# ML estimates (not simulated directly)

We ran ML-r2SCAN on AcNiPdSi2 in P4/nmm and found that its electron-phonon resistivity at 300 K is 26.8 μΩ cm.
We ran ML-HSE06 with spin–orbit coupling on In0.0625Al0.9375As0.3125P0.6875/In0.125Ga0.875P on Al0.1875Ga0.8125P(001) (remark: this method failed a lab check) and found that its band offset CBM(In0.125Ga0.875P) − CBM(In0.0625Al0.9375As0.3125P0.6875) is 0.52 eV.